ML-r2SCAN+rVV10 shifted to the HSE06 gap predicts that C$_6$H$_{14}$Cl$_2$N$_2$O$_2$Pt in #7 has an α$_{direct}$ at λ = 589 nm of 0.0 per μm.